Estimates, from a fitted model

For each compound: ML-estimated electron affinity [electronvolts]; ML-estimated melting temperature [K]
Cs3K7HgAs4 = 1.06, 910
Co1 Cs1 = 2.17, 620